A machine-learned model estimated all of the following values to approximate the stated functional; they are not calculations or measurements. Some random noise has been added.

In surrogate r2SCAN, the best-site segregation energy associated with a single Se atom replacing Si in the interfacial region of Sc2Pt (relaxed from COD 2106085)/Si(110) (remark: an idealized interface) is -1.7 eV.
The value we adopt for the surrogate HSE06 defect binding energy (pair and separate parts all uncharged, positive means bound) of the Ba_Ca substitutional defect paired with Ni at an interstitial site at nearest-neighbour distance in CaF2 (Fm-3m) is 0.61 eV.
Method: surrogate HSE06; property: pair dissociation energy (energy needed to split the neutral pair into isolated neutral defects); structure: a single Ga atom replacing Ce and the C_Ce substitutional defect side by side in CeO2 (Fm-3m); value: 2.08 eV.
With the surrogate r2SCAN functional, the work of adhesion (energy per area to part the interface into relaxed surfaces, leaving the impurity where the energy is lower) for the Ba(110)/MoC(10-10) (tungsten carbide structure) interface after the addition of B at 4.7 atoms per nm² (remark: not checked against measurements) works out to about 2.6 J/m2.
Modelling Ru(0001) on Si-ended X1 oxyorthosilicate-type La2SiO5(010) with C at a coverage of 0.10 ML trapped beneath the film (remark: not checked against measurements) with surrogate r2SCAN, one finds that the work of separation (relaxed separated slabs minus the joined interface, per unit area, with the impurity on its preferred side) is 0.7 J/m2.
For the F_i defect placed at the Ta3Sn-on-Si(111) interface (remark: an idealized interface), the segregation energy (minimum dopant energy over interface sites minus its energy within the semiconductor) at the surrogate r2SCAN level of theory is -1.0 eV.
At the surrogate r2SCAN+rVV10 level, the interfacial work of separation for Au(001) on IrO2(110) (rutile structure) with P at 8.8 atoms per nm² between them (remark: this method has passed no lab check, and failed one on pairs that react) is about 1.98 J/m².
For the segregation energy (energy change on moving the dopant from inside the semiconductor to its most stable interface site) of the NiSi (MnP type)/SiGe(110) heterointerface hosting Te occupying one Si site (remark: an idealized interface), surrogate r2SCAN yields -1.62 eV.
Within the surrogate r2SCAN approximation, the segregation energy (dopant energy at the best interface site minus that inside the semiconductor) for F at an interstitial site at the plane of contact between Y5Sn3 and Si(001) (remark: an idealized interface) takes the value -2.43 eV.
For fluorite CeO2 containing substitutional Bi on the Ce site and a single O vacancy as nearest neighbours (remark: all defects neutral), we find the surrogate HSE06 defect-pair binding energy to be 0.9 eV.
Within the surrogate HSE06 approximation, the pairwise binding energy for the Br_Ge substitutional defect directly beside the Cu interstitial in SiGe (remark: all defects neutral) takes the value about 1.6 eV.
In the case of the 1NN complex of one Pt atom in an interstitial position with a single Bi atom replacing Te in ZnTe (remark: all defects neutral), the pairwise binding energy from surrogate HSE06 is about 1.80 eV.
Here the pair binding strength (energy by which the neutral pair lies below its separate neutral constituents) for In at a site normally held by W in the first coordination shell of Mg substituting for W in monolayer WS2 is given by surrogate HSE06 as 1.6 eV.
Next is SiGe containing one vanadium atom in an interstitial position and a single Hf interstitial as nearest neighbours, where surrogate HSE06 puts the pair binding strength (energy by which the neutral pair lies below its separate neutral constituents) at 1.3 eV.
For a system consisting of the B interstitial at an interface site in the Zr5Si3/Si(111) stack (remark: an idealized interface), the surrogate r2SCAN interface segregation energy (lowest-energy interface site minus semiconductor bulk site) is -5.7 eV.
